Estimated by a model fitted to DFT

R32 Ni3S2(01-12) on Im-3m Mo(100); ML-r2SCAN+rVV10; work of separation (WoS): 4.41 J m-2
hexagonal Co(0001) grown on face-centered cubic Au(100); ML-r2SCAN+rVV10; work of separation (WoS): 3.29 J m-2
Ag(111) on TiSi2(010) (C49 structure); ML-r2SCAN+rVV10 (remark: this method has passed no lab check, and failed one on pairs that react); interfacial cleavage energy: 2.35 J m-2
trigonal PtSe₂(0001) grown on hexagonal Co(0001); ML-r2SCAN+rVV10; work of separation (WoS): 1.65 J m-2
cubic LaMg₂(100) grown on hexagonal close-packed Lu(101̄1); ML-r2SCAN+rVV10; work of separation (WoS): 2.02 J m-2
fcc Cu(111) grown on rhombohedral RbTbSe₂(101̄4); ML-r2SCAN+rVV10 (remark: this method failed a lab check: work of separation); work of separation (WoS): 0.87 J m-2
Pm-3m YPd3(111) on P63/mmc MgMoN2(0001); ML-r2SCAN+rVV10 (remark: this method failed a lab check: work of separation); work of separation (WoS): 3.16 J m-2
orthorhombic Pd₂B(101) grown on trigonal TiTe₂(0001); ML-r2SCAN+rVV10; work of separation (WoS): 0.94 J m-2
antifluorite Ir₂P(100) grown on monoclinic MoO₂(010); ML-r2SCAN+rVV10; work of separation (WoS): 2.39 J m-2
fcc Cu(100) grown on cubic YP(100); ML-r2SCAN+rVV10; work of separation (WoS): 1.92 J m-2
cubic FeCo(110) grown on orthorhombic OsP₂(010); ML-r2SCAN+rVV10 (remark: this method failed a lab check: work of separation); work of separation (WoS): 3.68 J m-2
hexagonal NbN(101̄0) grown on cubic ScAl₃(110); ML-r2SCAN+rVV10; work of separation (WoS): 2.87 J m-2
P-31m BaSb2O6(10-11) on R-3c InF3(10-14); ML-r2SCAN+rVV10; work of separation (WoS): 1.4 J m-2
tetragonal Y₂BiO₂(001) grown on cubic ZnGa₂O₄(100); ML-r2SCAN+rVV10 (remark: this method failed a lab check: work of separation); work of separation (WoS): 3.43 J m-2
P-3m1 Ta2C(0001) on Im-3m W(110); ML-r2SCAN+rVV10; work of separation (WoS): 6.03 J m-2
NaCl-type GdSb(100) grown on cubic ScAl₃(110); ML-r2SCAN+rVV10; work of separation (WoS): 1.58 J m-2
hexagonal Pt₂Ge(101̄0) grown on tetragonal Mo₅Si₃(100); ML-r2SCAN+rVV10; work of separation (WoS): 4.39 J m-2
body-centered cubic Mo(110) grown on tetragonal TiH₂(112); ML-r2SCAN+rVV10; work of separation (WoS): 3.18 J m-2
cubic NaBr(100) grown on cubic Rb₂Se(110); ML-r2SCAN+rVV10; work of separation (WoS): 0.28 J m-2
delafossite PtCoO₂(112̄0) grown on cubic ZrRu(100); ML-r2SCAN+rVV10; work of separation (WoS): 4.73 J m-2
film of Hf(0001) on Y₂Si₂O₇(110) (thortveitite type); ML-r2SCAN+rVV10 (remark: this method failed a lab check: a work of adhesion's change between two substrates); interfacial cleavage energy: 1.62 J m-2
cubic HfB₁₂(100) grown on orthorhombic K₂PtS₂(001); ML-r2SCAN+rVV10 (remark: this method failed a lab check: work of separation); work of separation (WoS): 0.46 J m-2
body-centered cubic W(110) grown on tetragonal LaCuOSe(101); ML-r2SCAN+rVV10 (remark: this method failed a lab check: work of separation); work of separation (WoS): 1.98 J m-2
I4/mcm Ir3Si(001) on P21/m ZrSe3(001); ML-r2SCAN+rVV10 (remark: this method failed a lab check: work of separation); work of separation (WoS): 1.66 J m-2
cubic GaAs(111)B grown on triclinic CaGe₂O₅(010); ML-r2SCAN+rVV10; work of separation (WoS): 0.72 J m-2
cubic Ge(110) grown on layered hexagonal MgMoN₂(101̄2); ML-r2SCAN+rVV10; work of separation (WoS): 1.7 J m-2
cubic FeSi(110) grown on cubic CdTe(110); ML-r2SCAN+rVV10; work of separation (WoS): 1.56 J m-2
film of Cu(001) on HfSi₂(101) (C49 type); ML-r2SCAN+rVV10 (remark: this method has passed no lab check, and failed one on pairs that react); interfacial cleavage energy: 2.96 J m-2
cubic YPt₃(111) grown on hexagonal Hf(0001); ML-r2SCAN+rVV10; work of separation (WoS): 4.58 J m-2
P63/mmc Ti3SiC2(0001) on Fm-3m LaH2(111); ML-r2SCAN+rVV10; work of separation (WoS): 2.61 J m-2
Fm-3m ZrB12(110) on Fm-3m Ag(111); ML-r2SCAN+rVV10; work of separation (WoS): 2.19 J m-2
tetragonal BaTiO₃(100) grown on rhombohedral KErS₂(0001); ML-r2SCAN+rVV10; work of separation (WoS): 0.59 J m-2